Estimated by a model fitted to DFT

ML-estimated r²SCAN+rVV10 gives Fm-3m BaTe(100) on Fm-3m Cs2TeCl6(110) an ideal work of separation of 0.21 J/m^2. ML-estimated r²SCAN+rVV10 predicts that P4₂/mnm Ti₂N (111) with a Pnma PtGe (101) overlayer has an ideal work of separation of 3.73 J/m^2. ML-estimated r²SCAN+rVV10 predicts that Pnma Sb₂Se₃ (101) with an I4/mcm Pt₃Ge (112) overlayer (remark: this method failed a lab check: work of separation) has an ideal work of separation of 1.18 J/m^2. ML-estimated r²SCAN+rVV10 predicts that P3̄m1 MgCl₂ (0001) with a Fm3̄m Ni (111) overlayer (remark: this method failed a lab check: work of separation) has an ideal work of separation of 0.32 J/m^2.